Machine-learning estimates, not calculations

germanium, substitutional As on the Ge site and Ta at a site normally held by Ge side by side; ML-estimated HSE06; binding energy (positive if they attract) (As_Ge(+1) + Ta_Ge(+1) + 2 e⁻ → As_Ge–Ta_Ge(0)) 0.37 eV
zinc-blende GaAs (F-43m), Zn on Ga's site next to interstitial Cu; ML-estimated HSE06; binding energy (positive if they attract) (between neutral defects) 1.86 eV
monoclinic ZrO2 (P21/c), Ga_Zr-Re_Zr pair; estimated HSE06; defect-pair binding energy for Ga_Zr(-1) + Re_Zr(+3) → Ga_Zr–Re_Zr(+2) 0.93 eV
wurtzite BeO (P63mc), Hf in place of one Be atom paired with substitutional Sc on the Be sublattice; surrogate HSE06; fixed-charge binding energy for Hf_Be(0) + Sc_Be(+1) → Hf_Be–Sc_Be(+1) 1.11 eV
rhombohedral LaAlO3, Sn on La's site next to interstitial Be; ML-HSE06; stabilization energy of the pair in Sn_La(-1) + Be_i(+2) → Sn_La–Be_i(+1) 1.27 eV
4H-SiC, gallium on the carbon site paired with a carbon atom at an interstitial site; ML-predicted HSE06; stabilization energy of the pair in Ga_C(-1) + C_i(0) → Ga_C–C_i(-1) 0.82 eV
hexagonal La2O3, I on O's site next to interstitial Be; ML-HSE06; pair binding energy at total charge +5 -0.48 eV
crystalline InGaZnO4, with Ga and Zn ordered in rows, Al_In-Mg_Zn pair; estimated HSE06; complex binding energy, Al_In(+1) + Mg_Zn(0) → Al_In–Mg_Zn(+1) 0.01 eV
SiGe, ordered as zinc blende (the real alloy is random), B_Ge-P_Ge complex; estimated HSE06; binding energy with pair and constituents neutral 1.3 eV
polar orthorhombic HfO2, single C atom replacing O in the first coordination shell of a single Li atom replacing Hf; ML-predicted HSE06; charge-conserving binding energy for C_O(+6) + Li_Hf(-1) → C_O–Li_Hf(+5) 4.25 eV
bulk 2H-MoS2, Ti_Mo-Y_Mo complex; ML-estimated HSE06; stabilization energy of the pair in Ti_Mo(0) + Y_Mo(-1) → Ti_Mo–Y_Mo(-1) 0.39 eV
β-Ga2O3 (C2/m), Zn_Ga substitutional defect in the first coordination shell of the Cd-on-Ga substitution; estimated HSE06; pair binding energy at total charge 0 0.47 eV
zinc-blende InP, B on In's site next to P on In's site; ML-estimated HSE06; binding energy (positive if they attract) (B_In(0) + P_In(+1) → B_In–P_In(+1)) 0.12 eV
MgO (Fm-3m), Fe at an interstitial site as a nearest neighbour of Al occupying one Mg site; ML-predicted HSE06; binding energy of the pair in charge state 0 0.39 eV
wurtzite AlN (P63mc), Cl_N-Hf_Al complex; ML-HSE06; binding energy of the +1 complex 1.27 eV
θ-Al2O3, Ca in place of one Al atom paired with a vacancy on the Al site; ML-HSE06; equilibrium binding energy at mid-gap -0.94 eV